Formula & Space group & System & Method & Remark & VBM depth below vacuum [eV] \\
\hline
rhombohedral Al$_3$Ga$_9$O$_{17}$ & R3m, no. 160 & (0001) slab, from the bulk band edges & ML-HSE06 & - & 6.7 \\
monoclinic V$_4$Bi$_2$O$_{13}$ & C2/c, no. 15 & (20$\bar{1}$) slab, from the bulk band edges & ML-r²SCAN & - & 7.9 \\
PbAs2O6 & C2/c & (010) surface, from the bulk band edges & ML-HSE06 & - & 8.2 \\
triclinic La$_2$LiNaTe$_2$O$_2$ & P$\bar{1}$, no. 2 & (001) slab, from the bulk band edges & ML-HSE06 & - & 4.2 \\
orthorhombic BiCu$_2$Cs$_4$P & Amm2, no. 38 & (100) slab, from the bulk band edges & ML-HSE06 & - & 1.8 \\
tetragonal Ca$_2$Ge$_7$Se$_{16}$ & P$\bar{4}$b2, no. 117 & (110) slab, from the bulk band edges & ML-r²SCAN & - & 6.1 \\
monoclinic C$_6$H$_4$CuN$_6$O$_2$ & P2$_1$/m, no. 11 & (001) slab, from the bulk band edges & ML-r²SCAN+rVV10 & - & 6.2 \\
tetragonal In$_2$TeSe$_2$ & I4$_1$md, no. 109 & (110) slab, from the bulk band edges & ML-HSE06 & - & 5.9 \\
trigonal Cr$_2$LuKO$_8$ & P$\bar{3}$m1, no. 164 & (0001) slab, from the bulk band edges & ML-r²SCAN & - & 6.6 \\
triclinic Li$_2$YCaO$_6$ & P$\bar{1}$, no. 2 & (010) slab, from the bulk band edges & ML-r²SCAN & - & 5.0 \\
hexagonal AlBeSm$_3$S$_7$ & P6$_3$, no. 173 & (11$\bar{2}$0) slab, from the bulk band edges & ML-r²SCAN & 4f levels left out & 4.6 \\
orthorhombic BiSnAg$_2$LaS$_6$ & Pnnm, no. 58 & (001) slab, from the bulk band edges & ML-HSE06 & - & 5.7 \\
Pb2MnO3 & C2/c & (201) surface, from the bulk band edges & ML-HSE06 & - & 4.8 \\
tetragonal cadmium germanium diarsenide & I$\bar{4}$2d, no. 122 & (001) slab, from the bulk band edges & ML-r²SCAN+rVV10 & - & 5.0 \\
rhombohedral V$_2$Nb$_2$SmO$_7$ & R3, no. 146 & (0001) slab, from the bulk band edges & ML-r²SCAN+U & 4f levels left out & 3.3 \\
CaMnF6 & R-3 & (11-20) surface, from the bulk band edges & ML-HSE06 & - & 11.2 \\